the interface of Al<sub>0.375</sub>Ga<sub>0.625</sub>P with Al<sub>0.9375</sub>Ga<sub>0.0625</sub>P<sub>0.625</sub>Sb<sub>0.375</sub>, pseudomorphic on GaAs(001) was studied in ML-HSE06+SOC (remark: this method failed a lab check), where its valence band offset E<sub>v</sub>(first layer) − E<sub>v</sub>(second layer) equals -0.5 eV.
the interface of GaAs<sub>0.3125</sub>Sb<sub>0.6875</sub> with AlAs<sub>0.5625</sub>P<sub>0.4375</sub>, pseudomorphic on GaAs(110) was studied in ML-HSE06+SOC (remark: this method failed a lab check), where its valence band offset E<sub>v</sub>(first layer) − E<sub>v</sub>(second layer) equals 1.6 eV.
the interface of GaAs with In<sub>0.3125</sub>Al<sub>0.625</sub>Ga<sub>0.0625</sub>As, pseudomorphic on GaAs(001) was studied in ML-HSE06+SOC (remark: this method failed a lab check), where its valence band offset E<sub>v</sub>(first layer) − E<sub>v</sub>(second layer) equals 0.2 eV.
Within ML-HSE06+SOC, the interface of In<sub>0.5</sub>Al<sub>0.1875</sub>Ga<sub>0.3125</sub>As with In<sub>0.125</sub>Al<sub>0.0625</sub>Ga<sub>0.8125</sub>As<sub>0.5</sub>Sb<sub>0.5</sub>, pseudomorphic on GaAs(110) (remark: this method failed a lab check) is found to have a valence band offset E<sub>v</sub>(first layer) − E<sub>v</sub>(second layer) of -0.6 eV.
Within ML-HSE06+SOC, the interface of In<sub>0.25</sub>Ga<sub>0.75</sub>As with AlAs<sub>0.625</sub>Sb<sub>0.375</sub>, pseudomorphic on GaAs(001) (remark: this method failed a lab check) is found to have a valence band offset E<sub>v</sub>(first layer) − E<sub>v</sub>(second layer) of 0.0 eV.
Within ML-HSE06+SOC, the interface of In<sub>0.1875</sub>Al<sub>0.125</sub>Ga<sub>0.6875</sub>As with Al<sub>0.4375</sub>Ga<sub>0.5625</sub>As<sub>0.375</sub>P<sub>0.625</sub>, pseudomorphic on InP(001) (remark: this method failed a lab check) is found to have a valence band offset E<sub>v</sub>(first layer) − E<sub>v</sub>(second layer) of 0.2 eV.
the interface of AlAs<sub>0.9375</sub>P<sub>0.0625</sub> with Cd<sub>0.1875</sub>Mg<sub>0.8125</sub>Se, pseudomorphic on GaAs(001) was studied in ML-HSE06+SOC (remark: this method failed a lab check), where its valence band offset E<sub>v</sub>(first layer) − E<sub>v</sub>(second layer) equals 1.1 eV.
Within ML-HSE06+SOC, the interface of In<sub>0.4375</sub>Ga<sub>0.5625</sub>As with In<sub>0.25</sub>Al<sub>0.4375</sub>Ga<sub>0.3125</sub>As<sub>0.8125</sub>P<sub>0.1875</sub>, pseudomorphic on In<sub>0.375</sub>Al<sub>0.625</sub>As(001) (remark: this method failed a lab check) is found to have a valence band offset E<sub>v</sub>(first layer) − E<sub>v</sub>(second layer) of 0.3 eV.
Within ML-HSE06+SOC, the interface of Si<sub>0.28125</sub>Ge<sub>0.71875</sub> with Al<sub>0.1875</sub>Ga<sub>0.8125</sub>As, pseudomorphic on Ge(110) (remark: this method failed a lab check) is found to have a valence band offset E<sub>v</sub>(first layer) − E<sub>v</sub>(second layer) of 0.5 eV.
Within ML-HSE06+SOC, Al0.5Ga0.5As0.9375P0.0625/Al0.5Ga0.5As on In0.125Al0.875P(001) (remark: this method failed a lab check) is found to have a valence band offset E<sub>v</sub>(first layer) − E<sub>v</sub>(second layer) of 0.0 eV.
Within ML-HSE06+SOC, AlAs/In0.25Ga0.75P on GaP(001) (remark: this method failed a lab check) is found to have a valence band offset E<sub>v</sub>(first layer) − E<sub>v</sub>(second layer) of 0.0 eV.
Within ML-HSE06+SOC, the interface of Zn<sub>0.3125</sub>Cd<sub>0.6875</sub>Se with AlAs, pseudomorphic on InP(001) (remark: this method failed a lab check) is found to have a valence band offset E<sub>v</sub>(first layer) − E<sub>v</sub>(second layer) of -0.5 eV.
GaAs0.25Sb0.75/Al0.6875Ga0.3125As0.375Sb0.625 on GaAs(110) was studied in ML-HSE06+SOC (remark: this method failed a lab check), where its valence band offset E<sub>v</sub>(first layer) − E<sub>v</sub>(second layer) equals 0.4 eV.
Within ML-HSE06+SOC, Al0.3125Ga0.6875As0.5625P0.4375/AlAs on AlP(110) (remark: this method failed a lab check) is found to have a valence band offset E<sub>v</sub>(first layer) − E<sub>v</sub>(second layer) of 0.1 eV.
Within ML-HSE06+SOC, the interface of In<sub>0.5</sub>Ga<sub>0.5</sub>As with Al<sub>0.5</sub>Ga<sub>0.5</sub>As, pseudomorphic on GaAs(001) (remark: this method failed a lab check) is found to have a valence band offset E<sub>v</sub>(first layer) − E<sub>v</sub>(second layer) of 0.5 eV.
the interface of ZnTe with In<sub>0.4375</sub>Al<sub>0.5625</sub>As, pseudomorphic on InAs(001) was studied in ML-HSE06+SOC (remark: this method failed a lab check), where its valence band offset E<sub>v</sub>(first layer) − E<sub>v</sub>(second layer) equals 0.0 eV.
the interface of In<sub>0.0625</sub>Al<sub>0.9375</sub>As with In<sub>0.375</sub>Ga<sub>0.625</sub>P, pseudomorphic on GaAs(001) was studied in ML-HSE06+SOC (remark: this method failed a lab check), where its valence band offset E<sub>v</sub>(first layer) − E<sub>v</sub>(second layer) equals 0.0 eV.
Within ML-HSE06+SOC, the interface of In<sub>0.125</sub>Ga<sub>0.875</sub>As with In<sub>0.6875</sub>Al<sub>0.3125</sub>As<sub>0.5</sub>P<sub>0.5</sub>, pseudomorphic on GaAs(001) (remark: this method failed a lab check) is found to have a valence band offset E<sub>v</sub>(first layer) − E<sub>v</sub>(second layer) of 0.3 eV.
the interface of InAs<sub>0.25</sub>P<sub>0.75</sub> with Al<sub>0.75</sub>Ga<sub>0.25</sub>As, pseudomorphic on InP(001) was studied in ML-HSE06+SOC (remark: this method failed a lab check), where its valence band offset E<sub>v</sub>(first layer) − E<sub>v</sub>(second layer) equals 0.0 eV.
Within ML-HSE06+SOC, the interface of In<sub>0.625</sub>Al<sub>0.375</sub>As with In<sub>0.375</sub>Al<sub>0.5625</sub>Ga<sub>0.0625</sub>As, pseudomorphic on InP(001) (remark: this method failed a lab check) is found to have a valence band offset E<sub>v</sub>(first layer) − E<sub>v</sub>(second layer) of 0.1 eV.
In0.25Ga0.75As0.9375P0.0625/In0.375Ga0.625As0.375P0.625 on GaAs(110) was studied in ML-HSE06+SOC (remark: this method failed a lab check), where its valence band offset E<sub>v</sub>(first layer) − E<sub>v</sub>(second layer) equals 0.3 eV.
Within ML-HSE06+SOC, In0.3125Ga0.6875As0.375P0.625/In0.0625Al0.3125Ga0.625As on GaAs(001) (remark: this method failed a lab check) is found to have a valence band offset E<sub>v</sub>(first layer) − E<sub>v</sub>(second layer) of -0.1 eV.
Within ML-HSE06+SOC, the interface of Al<sub>0.375</sub>Ga<sub>0.625</sub>As with AlAs, pseudomorphic on In<sub>0.625</sub>Al<sub>0.375</sub>As(001) (remark: this method failed a lab check) is found to have a valence band offset E<sub>v</sub>(first layer) − E<sub>v</sub>(second layer) of 0.4 eV.
Within ML-HSE06+SOC, the interface of Zn<sub>0.25</sub>Cd<sub>0.75</sub>Te with Hg<sub>0.5625</sub>Mg<sub>0.4375</sub>Te, pseudomorphic on MgTe(001) (remark: this method failed a lab check) is found to have a valence band offset E<sub>v</sub>(first layer) − E<sub>v</sub>(second layer) of 0.0 eV.